Estimated by a model fitted to DFT

ML-predicted r2SCAN+rVV10 run on cubic lanthanum phosphide (100) covered by cubic lead telluride (100) finished: work of separation = 0.67 J/m²
ML-predicted r2SCAN+rVV10 run on P63/mmc Tm(10-10) on R-3 Mo3Te4(10-11) finished: work of separation = 2.42 J/m²
ML-predicted r2SCAN+rVV10 run on P6/mmm YGa2(11-20) on Im-3m Na(110) finished: work of separation = 1.18 J/m²
ML-predicted r2SCAN+rVV10 run on orthorhombic zirconium digermanide (001) covered by cubic TiIr₃ (100) finished: work of separation = 4.3 J/m²
ML-predicted r2SCAN+rVV10 run on tetragonal magnesium antimonate (001) covered by cubic vanadium nitride (100) (remark: this method failed a lab check: work of separation) finished: work of separation = 3.1 J/m²
ML-predicted r2SCAN+rVV10 run on Fm-3m K2O(110) on Fm-3m KCl(100) finished: work of separation = 0.43 J/m²
ML-predicted r2SCAN+rVV10 run on orthorhombic germanium monosulfide (100) covered by tetragonal magnesium hydride (101) finished: work of separation = 0.35 J/m²
ML-predicted r2SCAN+rVV10 run on tetragonal NbRu (101) covered by tantalum nitride (112̄0) (P6̄m2) finished: work of separation = 4.18 J/m²
ML-predicted r2SCAN+rVV10 run on cubic vanadium dihydride (111) covered by trigonal Ti₃O (0001) finished: work of separation = 4.22 J/m²
ML-predicted r2SCAN+rVV10 run on Cmcm CaAg(010) on Fm-3m LaN(100) (remark: this method failed a lab check: work of separation) finished: work of separation = 0.78 J/m²
ML-predicted r2SCAN+rVV10 run on orthorhombic barium titanate (010) covered by hexagonal Nb₃S₄ (101̄0) (remark: this method failed a lab check: work of separation) finished: work of separation = 1.36 J/m²
ML-predicted r2SCAN+rVV10 run on cubic cobalt disilicide (110) covered by cubic NbIr₃ (110) finished: work of separation = 5.27 J/m²
ML-predicted r2SCAN+rVV10 run on Sr-terminated strontium hafnate (010) covered by potassium (110) (remark: this method failed a lab check: a work of adhesion's change between two substrates) finished: work of separation = 0.36 J/m²
ML-predicted r2SCAN+rVV10 run on orthorhombic cadmium diphosphide (010) covered by orthorhombic disilicon dinitride oxide (110) finished: work of separation = 1.03 J/m²
ML-predicted r2SCAN+rVV10 run on tetragonal barium hydride bromide (001) covered by orthorhombic germanium monosulfide (100) finished: work of separation = 0.25 J/m²
ML-predicted r2SCAN+rVV10 run on rhombohedral thallium antimony telluride (112̄0) covered by tetragonal CoPt (100) (remark: this method failed a lab check: work of separation) finished: work of separation = 1.91 J/m²